orthorhombic FeWO4 (iron tungstate) [Cmm2], (111) facet
functional: ML-RPBE
*NH3 adsorption energy ΔE from RPBE: -0.96 eV

(110)-oriented orthorhombic Co5Ge3N9 surface [Cmce], from the bulk band edges
functional: ML-HSE06
ionization potential: 5.88 eV

glassy tantalum silicon oxynitride (Si/(Ta+Si) = 0.43, N/(N+O) = 0.08)
functional: ML-r2SCAN
remark: a learned potential made the glass
estimated E_g (with band tails): 3.19 eV

cubic YGe64 [P-43m]
functional: ML-r2SCAN
bulk modulus B: 66 GPa

monoclinic V2TeSe6 [C2/m]
functional: ML-HSE06
estimated bandgap energy: 0.00 eV

HfRu on AlGaAs2(001)
functional: ML-r²SCAN with HSE06 band edges
remark: this method failed a lab check
n-type Schottky barrier height: 0.84 eV

triclinic CuTeF6 [P-1]
functional: ML-r2SCAN
estimated bandgap energy: 0.53 eV

P63/mmc Ti2AlC(0001) on Pnnm RuSb2(110)
functional: ML-r²SCAN+rVV10
remark: this method failed a lab check
work of separation W_sep: 3.22 J m⁻²

Al0.6875Ga0.3125P–GaAs0.375P0.625 heterointerface, strained to Al0.1875Ga0.8125As (001)
functional: ML-HSE06+SOC
remark: this method failed a lab check
band offset CBM(GaAs0.375P0.625) − CBM(Al0.6875Ga0.3125P): 0.39 eV

monoclinic Ra2ScMoO6 [C2/m]
functional: ML-r²SCAN+U
electron effective mass m*: 1.05 m_e

monolayer SnS on Sb(01-12)
functional: ML-r²SCAN+rVV10
unrelaxed work of adhesion: 0.43 J m⁻²

trigonal La3FeP2Rh2N4 [P3m1]
functional: ML-r²SCAN+rVV10
shear modulus G: 75 GPa

Ba3As2O8 (01-15) with a FeP2 (101) overlayer
functional: ML-r²SCAN+rVV10
remark: this method failed a lab check
work of separation W_sep: 0.98 J m⁻²

Zn2SbAs3 [P3m1]
functional: ML-r²SCAN+rVV10
formation energy per atom: -0.14 eV atom⁻¹

rhombohedral Sr3WO6 (tristrontium tungstate) [R-3], O-site N, in the growth environment that most promotes this defect
functional: ML-r²SCAN with HSE06 band edges
remark: further charges may be stable
defect formation energy at mid-gap: 2.00 eV

orthorhombic MnTe9Mo3W2S3 [Imma]
functional: ML-r2SCAN
total (electronic + ionic) dielectric constant: 15.4

(110)-oriented monoclinic Y6C3Te2 surface [C2/m]
functional: ML-r²SCAN+rVV10
surface formation energy: 0.99 J m⁻²

tetragonal Hf4IrGa3 [P4/mmm]
functional: ML-r2SCAN
estimated bandgap energy: 0.00 eV

Cs5KF6 [C2/m]
functional: ML-HSE06
estimated bandgap energy: 7.38 eV

La0.5Y0.5ScO3–CaSnO3 heterointerface, strained to NdGaO3 (001)
functional: an ML model of a dielectric-dependent hybrid+SOC
remark: this method failed a lab check
band offset VBM(La0.5Y0.5ScO3) − VBM(CaSnO3): 0.93 eV

(110)-oriented monoclinic LaYCu4 surface [C2/m]
functional: ML-r2SCAN
surface formation energy: 1.12 J m⁻²

CuPd(110) on IrO2(110) (rutile structure)
functional: ML-r²SCAN+rVV10
remark: this method failed a lab check
work of separation W_sep: 2.25 J m⁻²

monoclinic NaVInCuF8 [C2/m]
functional: ML-r²SCAN+U
formation energy per atom: -2.70 eV atom⁻¹

film of Mg3Ti on a-HfO2
functional: ML-r2SCAN
remark: a learned potential made the glass; this method failed a lab check
effective work function: 3.30 eV

orthorhombic Mn2FeRh3PtIn [Pmn2_1]
functional: ML-r2SCAN
bulk modulus B: 181 GPa

(001)-oriented monoclinic Y8PdCu2 surface [C2/m]
functional: ML-r2SCAN
surface formation energy: 1.11 J m⁻²

amorphous 74.2GeO2·18.3ZrO2·7.5P2O5
functional: ML-r²SCAN+rVV10
remark: a learned potential made the glass
density: 3.76 g/cm³

GaN (000-1) covered by TiOs
functional: ML-r²SCAN with HSE06 band edges
remark: this method failed a lab check
n-type Schottky barrier height: 1.14 eV

tetragonal K2EuP4O12 [I-4], P monovacancy
functional: ML-r²SCAN with HSE06 band edges
remark: further charges may be stable
transition level ε(0/−) measured from the VBM: 1.41 eV

SnO2 (100) with a Sr2Sn (100) overlayer
functional: ML-r²SCAN+rVV10 with HSE06 band edges
band offset VBM(Sr2Sn) − VBM(SnO2): 3.63 eV

InAs–In0.125Ga0.875Sb heterointerface, strained to GaP0.3125Sb0.6875 (001)
functional: ML-HSE06+SOC
remark: this method failed a lab check
band offset CBM(In0.125Ga0.875Sb) − CBM(InAs): 0.94 eV

(2-1-13)-oriented rhombohedral Th2Te3 surface [R-3]
functional: ML-r2SCAN
surface formation energy: 0.52 J m⁻²